Estimated by a model fitted to DFT

P3̄m1 Ti₂O (0001) on Pm3̄m Ti₃AlN (111) was studied in ML-predicted r2SCAN+rVV10, where its work of separation equals 5.2 J m-2. Pm3̄m CuAu₃ (110) on Pnma PtSi (011) was studied in ML-predicted r2SCAN+rVV10, where its work of separation equals 2.5 J m-2. Within ML-predicted r2SCAN+rVV10, C2/m Ta₂Te₃ (201̄) on P4/nmm ZrSiS (001) is found to have a work of separation of 0.3 J m-2. P63/mmc Ti3Al(0001) on I4/mmm CaO2(001) was studied in ML-predicted r2SCAN+rVV10 (remark: this method failed a lab check: work of separation), where its work of separation equals 8.9 J m-2. I4₁/amd Mo₂N (100) on I4/mmm WSi₂ (001) was studied in ML-predicted r2SCAN+rVV10, where its work of separation equals 3.4 J m-2. Pnma Pt₂Ge₃ (100) on Pm3̄m VTc (110) was studied in ML-predicted r2SCAN+rVV10, where its work of separation equals 3.5 J m-2. Within ML-predicted r2SCAN+rVV10, R3̄m AgScO₂ (011̄2) on P4̄m2 CdZnTe₂ (001) [zincblende (100)] is found to have a work of separation of 0.7 J m-2. P4/mmm FeNi (100) on Cmcm BaPd (111) was studied in ML-predicted r2SCAN+rVV10, where its work of separation equals 2.3 J m-2. Within ML-predicted r2SCAN+rVV10, Zr(0001) on WO3(001) (monoclinic tungsten trioxide structure) (remark: this method failed a lab check: a work of adhesion's change between two substrates) is found to have a work of separation of 3.4 J m-2. Within ML-predicted r2SCAN+rVV10, Im3̄m K (111) on Cmcm YSi (010) is found to have a work of separation of 0.5 J m-2. Within ML-predicted r2SCAN+rVV10, Fm3̄m Ag (110) on F4̄3m TiCoSb (100) (remark: this method failed a lab check: work of separation) is found to have a work of separation of 1.9 J m-2. R3m GeTe (112̄0) on P6₂22 CrSi₂ (101̄0) was studied in ML-predicted r2SCAN+rVV10, where its work of separation equals 1.9 J m-2.